# Predictions of a model fitted to DFT for known or invented materials (not calculations)

Task: estimate the ML-r²SCAN result for hexagonal Nb-Pt compound Nb5Pt (P6_3mc, No. 186).
Answer: bulk modulus B0 202 GPa

Q: What does ML-GGA-PBEsol give for hexagonal Sn2Ge3B (P6/mmm, No. 191)?
A: The electrical resistivity at 300 K is 19.2 uOhm cm.

Task: estimate the ML-DD-RSH-CAM result for a fluorine vacancy in tetragonal BaHgAg2Te2F2 (P4mm, No. 99) (remark: further charges may be stable).
Answer: (1+/0) donor level above the valence band 1.36 eV

Q: What does ML-r²SCAN give for trigonal titanium oxide Ti2O (01-13) (P-3m1, No. 164)?
A: The vacuum work function is 3.53 eV.

Q: What does ML-r²SCAN give for amorphous Zr54Ni37Cu9 (remark: a learned potential made the glass; the modulus is about 15% above a fully relaxed glass's)?
A: The Young's modulus is 80 GPa.

Task: estimate the ML-RPBE result for hexagonal Sc-Ni compound ScNi5 (20-21) (P6/mmm, No. 191).
Answer: DFT (RPBE) adsorption energy for S* -2.58 eV

Q: What does ML-r²SCAN give for the amorphous SiO2/HfO2 interface modified by an oxide layer of 50 at.% Tm and 50 at.% Y on a cation basis (remark: a learned potential made the glass; this method failed a lab check; the HfO2 is largely crystalline)?
A: The ΔVt is -0.318 V.

Q: What does ML-r²SCAN give for Hf6CSnO16 (P-42m)?
A: The ΔHf is -3.16 eV/atom.

Task: estimate the ML-GGA-PBEsol result for tetragonal radium copper boride RaCu2B2 (I4/mmm, No. 139).
Answer: shear modulus 31.1 GPa

Q: What does an ML model of a dielectric-dependent hybrid + spin-orbit coupling give for β-Al0.75In0.5Ga0.75O3/β-Ga2O3 on β-Al2O3(001) (remark: this method failed a lab check)?
A: The CBO (β-Ga2O3 relative to β-Al0.75In0.5Ga0.75O3) is 0.08 eV.

Q: What does an ML model of a learned potential give for amorphous As26Ge7Te67?
A: The density is 5.42 g/cm3.

Task: estimate the ML-r²SCAN result for the (211) surface of Zr2GeO6 (Pbcn) (from the bulk band edges).
Answer: IP 7.70 eV

Task: estimate the ML-r2SCAN+rVV10 result for rhombohedral thorium niobium carbide ThNbC2 (R-3m, No. 166).
Answer: estimated bandgap energy 0.00 eV

Q: What does ML-r²SCAN give for B10Fe41Zr49 glass (remark: a learned potential made the glass; the modulus is about 15% above a fully relaxed glass's)?
A: The Young's modulus is 88 GPa.

Q: What does ML-r²SCAN give for orthorhombic Ca-Au-Sn compound CaAu3Sn2 (Pnma, No. 62)?
A: The estimated bandgap energy is 0.00 eV.

Task: estimate the ML-r²SCAN result for tetragonal Sr2Cd2ZrSi3O12 (I4_1/acd, No. 142).
Answer: shear modulus 63 GPa

Q: What does ML-r2SCAN, quasi-harmonic to first order give for tetragonal erbium niobium silicide ErNbSi (P4/nmm, No. 129)?
A: The average linear CTE at room temperature (r2SCAN) is 7.8 ppm/K.

Task: estimate the ML-r2SCAN+rVV10 result for Al(111)/Pd5B2(100) (remark: this method failed a lab check).
Answer: work per unit area to separate the interface into two free surfaces 3.51 J/m²

Q: What does ML-HSE06 + spin-orbit coupling give for the In0.1875Ga0.8125As/Si0.40625Ge0.59375 interface, pseudomorphic on AlAs0.25P0.75(110) (remark: this method failed a lab check)?
A: The CBO (Si0.40625Ge0.59375 relative to In0.1875Ga0.8125As) is -0.05 eV.

Task: estimate the ML-r²SCAN result for Co3La on an a-ZrO2 substrate (remark: a learned potential made the glass).
Answer: work per unit area to separate the interface without relaxation 2.72 J/m²

Task: estimate the ML-r2SCAN+U result for BaLaCoO4 (P212121).
Answer: effective hole mass 11.5 m_e

Q: What does ML-PBE0 give for orthorhombic potassium thallium neptunium oxide K2TlNpO5 (Immm, No. 71) (remark: without LO-TO splitting)?
A: The maximum zone-center phonon frequency (no LO-TO splitting) is 734 cm⁻¹.

Q: What does ML-r2SCAN+rVV10 give for amorphous Al0.43Si0.38Ta0.19O1.88 (remark: a learned potential made the glass)?
A: The Young's modulus is 87 GPa.

Task: estimate the ML-r2SCAN+U+rVV10 result for monoclinic Rb2VCl4F2 (C2/m, No. 12).
Answer: effective mass of electrons 22.6 m_e

Task: estimate the ML-r²SCAN result for orthorhombic AgSN4 (Pnma, No. 62).
Answer: effective hole mass 3.01 m_e

Task: estimate the ML-r2SCAN+rVV10 result for Pt3Sn(111)/Ti2N(110) (remark: this method failed a lab check).
Answer: reversible work per unit area to separate the interface into two free surfaces 3.97 J/m²

Task: estimate the ML-r²SCAN result for Rh3W on amorphous HfO2 (remark: a learned potential made the glass; this method failed a lab check).
Answer: WF_eff 4.43 eV

Q: What does ML-r²SCAN give for cubic molybdenum silicide MoSi (P2_13, No. 198)?
A: The electrical resistivity at 300 K is 36.4 uOhm cm.

Q: What does ML-HSE06 + spin-orbit coupling give for the InP/Al0.25Ga0.75As0.25P0.75 interface, pseudomorphic on GaP(110) (remark: this method failed a lab check)?
A: The CBO (Al0.25Ga0.75As0.25P0.75 relative to InP) is 0.59 eV.

Q: What does ML-HSE give for RbInThCl6 (P-31c)?
A: The estimated bandgap energy is 4.69 eV.

Task: estimate the ML-r2SCAN+rVV10 result for Cu(111) on BaWO4(001) (scheelite structure) (remark: this method failed a lab check).
Answer: reversible work per unit area to separate the interface into two free surfaces 0.56 J/m²

Q: What does ML-r²SCAN give for a dilute Sc solute in Ti (P6/mmm)?
A: The solution energy E_sol (elemental solute reference) is 0.42 eV.